Machine-learning estimates, not calculations

* Cmcm NiB(010) on Fddd TiGe2(111): ML-predicted r2SCAN+rVV10 work of separation 2.13 J/m²
* CaTi<sub>2</sub>O<sub>4</sub>(001) (Cmcm) on top of NbGe<sub>2</sub>(0001) (P6<sub>2</sub>22): ML-predicted r2SCAN+rVV10 work of separation 1.88 J/m²